ML-r²SCAN+rVV10 with HSE06 band edges gives P-3m1 MgBr2(0001) on P63/mmc BaNiO3(10-10) an E$_v$(MgBr$_2$) - E$_v$(BaNiO$_3$) of -2.44 eV.

ML-r²SCAN+rVV10 with HSE06 band edges predicts that a tetragonal AlInAs$_2$(100) [zincblende (110)]/orthorhombic FeSe$_2$(010) heterostructure has an E$_v$(AlInAs$_2$) - E$_v$(FeSe$_2$) of -0.07 eV.

ML-r²SCAN+rVV10 with HSE06 band edges predicts that a cubic ScN(100)/cubic Mg$_2$Ge(111) heterostructure has an E$_v$(ScN) - E$_v$(Mg$_2$Ge) of -0.93 eV.

ML-r²SCAN+rVV10 with HSE06 band edges predicts that a cubic Cu$_3$TaS$_4$(100)/orthorhombic Ca$_2$Si(001) heterostructure has an E$_v$(Cu$_3$TaS$_4$) - E$_v$(Ca$_2$Si) of -2.18 eV.

ML-r²SCAN+rVV10 with HSE06 band edges predicts that an orthorhombic BaBr$_2$(001)/tetragonal SrAu$_2$O$_4$(112) heterostructure has an E$_v$(BaBr$_2$) - E$_v$(SrAu$_2$O$_4$) of -0.26 eV.

ML-r²SCAN+rVV10 with HSE06 band edges predicts that a cubic NaCl(100)/trigonal Ge$_3$N$_4$(10$\bar{1}$0) heterostructure, coincidence cell 2 has an E$_v$(NaCl) - E$_v$(Ge$_3$N$_4$) of -1.81 eV.

ML-r²SCAN+rVV10 with HSE06 band edges gives a tetragonal LaOF(001)/tetragonal SrMoO$_4$(001) heterostructure an E$_v$(LaOF) - E$_v$(SrMoO$_4$) of 1.36 eV.

ML-r²SCAN+rVV10 with HSE06 band edges predicts that a monoclinic ZrSe$_3$(001)/rhombohedral AgInO$_2$(11$\bar{2}$0) heterostructure has an E$_v$(ZrSe$_3$) - E$_v$(AgInO$_2$) of -0.11 eV.